Surrogate-model predictions

We ran ML-predicted HSE06 on the complex formed by substitutional Be on the In site and substitutional Si on the P site (Be$_\text{In}$–Si$_\text{P}$) in zinc-blende InP and found that its pairing energy for (Be$_\text{In}$-Si$_\text{P}$)$^{2+}$ from Be$_\text{In}^{-}$ + Si$_\text{P}^{-}$ + 4 h⁺ (energy released on pairing) is 0.61 eV.
We ran ML-HSE06 on I on O's site next to a vacancy of Hf in HfZrO4 (Pc) (an ordered alloy) and found that its pairing energy for neutral defects (energy released on pairing) is 7.68 eV.